Approximate values: calculated results with some random noise added.

We consider Si0.5Ge0.5 on (111) Si with S substitution for either Ge or Si at the interface (1.95×10¹⁴ per cm²) (remark: the alloy is an ordered stand-in), for which the approximate HSE06 dopant energy at the interface relative to that in bulk Si0.5Ge0.5 is about -0.17 eV.
The table lists the approximate PBE0 E(2+/+) - E_VBM for the Ti–Zn complex (Ti_Al–Zn_Al) in α-Al2O3 (#167) as about 0.93 eV.
If you need the W_sep for Sc2S3(001) [Fddd]/C(110) [Fd-3m], approximate r²SCAN+rVV10 gives about 1.47 J m-2.
Based on approximate HSE06, the dopant energy at the interface relative to that in bulk GaAs for P_As at the In0.25Ga0.75As/GaAs(001) interface (1.56×10¹⁴ per cm²) is estimated at 0.0 eV.
The approximate HSE06 value of the complex binding energy for C_O⁶⁺ + Lu_Hf⁻ ⇌ (C_O–Lu_Hf)⁵⁺ (energy released on pairing) for the C–Lu complex (C_O–Lu_Hf) in monoclinic HfO2 (#14) (remark: the host may rearrange around C_O–Lu_Hf(+5); C_O–Lu_Hf(+5) may not be converged; the host may rearrange around C_O(+6); C_O(+6) may not be converged) is 1.40 eV.
For the O–vacancy complex (O_F–V_F) in alpha-CaF2, we find the approximate HSE06 E(0/-) - E_VBM to be 8.29 eV.
For a system consisting of the 2D heterostructure MoxW1−xS2 (x = 0.5)/MoSe2, the approximate r²SCAN+rVV10 with HSE06 band edges CBO (Mo0.5W0.5S2 − MoSe2) is 0.11 eV.
For the Be–C complex (Be_Al–C_As) in B3 AlAs (remark: Be_Al–C_As(0) may not be converged), the approximate HSE06 complex binding energy for neutral pair from neutral constituents (energy released on pairing) is -0.6 eV.
Q: What is the approximate HSE06 complex binding energy for neutral pair from neutral constituents (energy released on pairing) for the Al–Ge complex (Al_Y–Ge_Y) in cubic Y2O3? A: 1.5 eV.
For HfSn in contact with 6H-SiC(0001) (remark: this method failed its lab check), the ΦBp at the approximate r²SCAN with HSE06 band edges level of theory is 2.21 eV.
As for the Cl interstitial at the interface between GaAs and the Ge(001) substrate (1.55×10¹⁴ per cm²) (remark: another sort of site lies lower), the E_seg (from bulk Ge) with approximate HSE06 comes out at -0.2 eV.
We consider B on Ga's site next to interstitial Ga in wurtzite GaN (P63mc) (remark: the host may rearrange around B_Ga–Ga_i(-1)), for which the approximate r²SCAN E(0/-) - E_VBM is about 2.50 eV.
The entry for the Al–Y complex (Al_Hf–Y_Hf) in o-HfO2 (#29) records the approximate HSE06 metastable E_CBM - E(0/-) as 4.17 eV.
